Surrogate-model predictions for known or invented materials (not simulated directly):

ordered Ra2Sn0.5Si0.5S4 (Pmc2_1) by ML-r²SCAN+rVV10 => estimated band gap 2.71 eV